Estimates, from a fitted model

Columns: ML-estimated volume per atom [Å³]; ML-estimated hardness [gigapascals]; ML-estimated polycrystalline Young's modulus [GPa]
Ge2I3La3O7 21 3.70 64
Ca2In5Sb5 31 2.18 55
K2MnS2H2O8F2 13.0 1.35 39
cesium lithium sulfide (CsLiS) (No. 129) 26 1.25 35
calcium fluoride (Ca2F3) (No. 62) 14.9 2.92 74
rubidium cesium rhodium fluoride (Rb2CsRhF6) 18.9 1.93 40
Ce5.76Nd0.24O4ClN3 17.6 8.4 130
potassium vanadium telluride (K4V3Te16) (No. 15) 34 1.04 19
terbium selenide (TbSe3) 24 2.00 66
PtPb4In2 intermetallic 26 1.39 46
Ba4CaSi2N6 18.0 6.2 90
Nd12Ru2As6Au3O17 17.1 6.4 130
Ge2H5O3SnV 12.7 2.43 43
AgSbC2I2N2F6 21 1.23 13
WAu5 intermetallic (No. 14) 16.5 2.30 120
CsBa2PSe10 31 1.38 28
Mg6Gd2Si4Au (No. 166) 21 4.59 120
lithium aluminum bromide (LiAlBr3) 27 1.06 19
calcium cadmium telluride (Ca2CdTe3) 31 1.51 48
KCa(PO2)3 (No. 146) 15.5 3.60 44
potassium terbium sodium telluride (KTb2Na3Te5) 33 1.30 36
Mn2Cu2Ag6C13N13 17.2 1.90 28
CrBaSeO5F 14.3 4.24 80
LuTlNi intermetallic 19.5 3.58 100